Learned estimates of DFT results for possibly hypothetical materials (not calculations)

Task: estimate the ML-r2SCAN meta-GGA result for La2TiCo2 [Immm].
Answer: formation energy 0.03 eV per atom